Approximate values from a learned model for materials that may not exist (not calculations):

[ML-r²SCAN] Ba3Na12Nb6O37Te2 [Imm2]: directionally averaged lattice thermal conductivity κl at 300 K for a monoisotopic composition (Peierls–Boltzmann equation, r2SCAN) = 1.43 W/(m K)
[ML-r²SCAN] ScMg4Zn7 [P3m1], (11-20) surface: E_vac − EF = 4.08 eV